Estimates, from a fitted model

For each compound: ML-estimated volume per atom [Å³]; ML-estimated formation enthalpy [eV/at.]; ML-estimated Debye temperature [K]
CaY2CuO5 is 12.9, -3.1, 470
Sr$_4$Ta$_3$HoBi$_2$O$_{16}$ is 14.3, -2.9, 370
lanthanum zirconium sulfide (La$_6$Zr$_4$S$_{15}$) is 22, -2.2, 310
ordered KSnI$_{0.5}$Br$_{2.5}$ (Pm$\bar{3}$m) is 37, -1.2, 140
Cu1.96Ag0.04HgGeS4 is 19.9, -0.39, 270
AuOBr is 21, -0.10, 160
lithium indium tungsten oxide (LiInW$_3$O$_8$) is 11.4, -2.1, 400
Na$_4$NbPd$_3$I$_9$O$_{30}$ is 15.3, -0.80, 240
SrMnPO4 is 13.1, -2.9, 450
neodymium silver telluride (NdAgTe$_2$) is 30, -1.1, 190
K$_6$Ge$_2$Se$_7$ is 32, -1.1, 180
LiScGeO$_4$ is 11.1, -2.8, 590
Ni4Co2Cl2O7 is 11.9, -1.1, 390
SnH$_{12}$Nb$_4$N$_2$Cl$_2$O$_2$ is 11.9, -0.75, 300
PbC$_2$Se$_2$Br$_2$ is 26, -0.01, 130
Cu$_2$AsH$_7$BaO$_9$ is 10.2, -1.3, 360